Approximate values: calculated results with some random noise added.

Question: For single-layer GaS supported on Ti(10$\bar{1}$1) (remark: the sheet didn't stay whole), what is the ideal work of separation (unrelaxed) in approximate r2SCAN+rVV10? Answer: 6.9 J/m².
The metastable acceptor ionization energy (0/1-) obtained with approximate HSE06 hybrid DFT for $\mathrm{Vac_{Zn}}$-$\mathrm{Vac_{Zn}}$ in ZnTe (remark: the host may rearrange around v_Zn–v_Zn(0); v_Zn–v_Zn can rearrange into a lower defect) is 0.26 eV.
System: the Hg$_{0.125}$Cd$_{0.6875}$Mg$_{0.1875}$Te/Hg$_x$Cd$_{1-x}$Te (x = 0.4375) interface, pseudomorphic on CdTe(001); functional: approximate HSE06 + SOC; conduction band discontinuity ΔE$_c$ (positive if higher in Hg$_{0.4375}$Cd$_{0.5625}$Te): -0.8 eV.
Property: ideal work of separation (unrelaxed); system: single-layer PdS$_2$ supported on RuO$_2$(110); approximate r2SCAN+rVV10 value: 0.9 J/m².
As for diffusion of Rh-site Co via Rh vacancies in Rh, the impurity-vacancy binding energy (positive for attraction) with approximate r2SCAN meta-GGA comes out at -0.04 eV.
Property: complex binding energy (neutral pair from neutral constituents, > 0 is attractive); system: $\mathrm{Vac_{O}}$-$\mathrm{Vac_{In}}$ in InGaZnO$_4$ (#10, ordered alloy phase) (remark: the host may rearrange around v_In(0)); approximate HSE06 hybrid DFT value: about 4.54 eV.
